Estimated by a model fitted to DFT

## baddeleyite-type HfO2, complex of W at a Hf site and a Mn_i interstitial
ML-predicted HSE06 results
remark: shallow levels aren't counted
(+5/+4) level measured from the valence band maximum: 1.6 eV